| Crystal | Symmetry | Case | Method | Remark | Result |
|---|---|---|---|---|---|
| amorphous As13Si87 | - | - | ML-r2SCAN+D3 | a learned potential made the glass | form. energy -0.44 eV per atom |
| P4/nmm ZrSiS(001) on F-43m CdSe(110) | - | - | ML-r2SCAN+rVV10 | this method failed a lab check | work of interfacial separation 0.25 J/m2 |
| YAu3S3 | P2/c | (001) surface | ML-r2SCAN+rVV10 | - | ionisation energy 5.99 eV |
| (01-12) zinc thioaluminate surface | #155 | - | ML-r²SCAN | - | ionisation energy 6.45 eV |
| KPS | P213 | P vacancy | ML-r2SCAN with HSE06 band edges | further charges may be stable | (+/0) charge transition level above the VBM 1.21 eV |
| amorphous Si11S68Se21 | - | - | an ML model of a learned potential | - | density ρ 2.31 g/cm³ |
| As(01-12)/monolayer α-In2Se3 (octahedral In down) contact | - | - | ML-r2SCAN+rVV10 | - | energy per unit area to separate the interface into unrelaxed slabs 0.35 J/m2 |
| (11-20) strontium titanate surface | #160 | - | ML-r²SCAN | - | adsorption energy E_ads of H at the r2SCAN level 0.26 eV |
| lithium copper scandium telluride (LiCuSc2Te4) | #82 | N_Te, in the growth that favours it most | ML-r2SCAN+rVV10 with HSE06 band edges | further charges may be stable | defect formation energy at mid-gap 1.85 eV |
| MnPt2Zn intermetallic | #123 | - | ML-r²SCAN | - | free-carrier plasma frequency 4.45 eV |
| NbC(100)/monolayer InSe contact | - | - | ML-r2SCAN+rVV10 with HSE06 band edges | this method failed a lab check | Schottky barrier height for electrons -0.02 eV |
| CaLa4BiBC2 | #123 | - | ML-r²SCAN | - | E_f -0.45 eV per atom |